Surrogate-model predictions

{"compound": "α-quartz silica", "space_group": "P3221, #154", "system": "Al–C defect pair (Al_Si–C_i)", "method": "ML-predicted hybrid DFT (HSE06)", "remark": "shallow levels aren't counted", "transition level above valence band (0/-1) [eV]": 4.7}
{"compound": "boron nitride", "space_group": "F-43m, #216", "system": "Ge–vacancy defect pair (Ge_B–V_B)", "method": "ML-estimated hybrid DFT (HSE06)", "binding energy (positive if they attract) (Fermi level at the valence band's top) [eV]": 0.47}
{"compound": "zinc-blende indium phosphide", "space_group": "F-43m, #216", "system": "Ta–Na defect pair (Ta_In–Na_i)", "method": "estimated hybrid DFT (HSE06)", "binding energy (positive if they attract) (Ta_In(0) + Na_i(+1) → Ta_In–Na_i(+1)) [eV]": 0.16}
{"compound": "4H-silicon carbide", "system": "Cl–Pd defect pair (Cl_C–Pd_Si)", "method": "surrogate hybrid DFT (HSE06)", "remark": "shallow levels aren't counted", "transition level above valence band (0/-1) [eV]": 2.77}
{"compound": "θ-alumina", "system": "C–vacancy defect pair (C_O–V_O)", "method": "ML-predicted hybrid DFT (HSE06)", "remark": "shallow levels aren't counted", "transition level above valence band (+6/+5) [eV]": 0.53}
{"compound": "bixbyite indium oxide", "space_group": "Ia-3, #206", "system": "P–Sc defect pair (P_O–Sc_In)", "method": "ML-hybrid DFT (HSE06)", "binding energy (positive if they attract) (P_O(-1) + Sc_In(0) → P_O–Sc_In(-1)) [eV]": -0.16}
{"compound": "wurtzite zinc oxide", "system": "Fe–Na defect pair (Fe_Zn–Na_Zn)", "method": "ML-estimated hybrid DFT (HSE06)", "binding energy (positive if they attract) (Fe_Zn(0) + Na_Zn(-1) → Fe_Zn–Na_Zn(-1)) [eV]": 0.08}
{"compound": "monoclinic HfO2", "space_group": "P21/c", "system": "Cu on Hf's site next to interstitial Cu", "method": "ML-estimated hybrid DFT (HSE06)", "binding energy (positive if they attract) (between neutral defects) [eV]": 6.75}
{"compound": "anatase titanium dioxide", "system": "interstitial Pd (Pd_i) diffusion, charge state 0", "method": "ML-predicted hybrid DFT (HSE06)", "migration barrier [eV]": 0.83}
{"compound": "rhombohedral yttrium oxyfluoride", "system": "interstitial Be (Be_i) diffusion, charge state +2", "method": "ML-predicted hybrid DFT (HSE06)", "migration barrier [eV]": 1.11}
{"compound": "rutile germanium dioxide", "system": "vacancy-mediated S diffusion on the O sublattice, charge state +2", "method": "estimated hybrid DFT (HSE06)", "migration barrier [eV]": 2.56}
{"compound": "diamond cubic silicon", "space_group": "Fd-3m, #227", "system": "Sc–H defect pair (Sc_Si–H_i)", "method": "ML-predicted hybrid DFT (HSE06)", "binding energy (positive if they attract) (Fermi level at the valence band's top) [eV]": 1}